Surrogate-model predictions

cubic HfB$_{12}$ (110)/face-centered cubic Ag (100) | ML-estimated r2SCAN+rVV10 | work of separation 2.46 J/m²
cubic YB$_{12}$ (111)/rhombohedral LaAlO$_3$ (0001) | ML-estimated r2SCAN+rVV10 (remark: this method failed a lab check: work of separation) | work of separation 1.28 J/m²
tetragonal Zr$_5$Te$_4$ (110)/α-W (100) | ML-estimated r2SCAN+rVV10 | work of separation 2.64 J/m²
P-3m1 Cs2PtC2(10-10) on Fddd Ag2SO4(001) | ML-estimated r2SCAN+rVV10 | work of separation 0.58 J/m²
Fm-3m Al(100) on Immm K2PtS2(011) | ML-estimated r2SCAN+rVV10 (remark: this method failed a lab check: work of separation) | work of separation 0.41 J/m²
Ca (111)/baddeleyite-type HfO$_2$ ($\bar{1}$11) | ML-estimated r2SCAN+rVV10 (remark: this method failed a lab check: a work of adhesion's change between two substrates) | work of separation 1.31 J/m²
triclinic HfZrO$_4$ (101) [baddeleyite (-101)]/tetragonal BaS$_3$ (101) | ML-estimated r2SCAN+rVV10 | work of separation 0.71 J/m²
α-Pt$_2$Si (100)/orthorhombic PtSi (101) | ML-estimated r2SCAN+rVV10 | work of separation 2.74 J/m²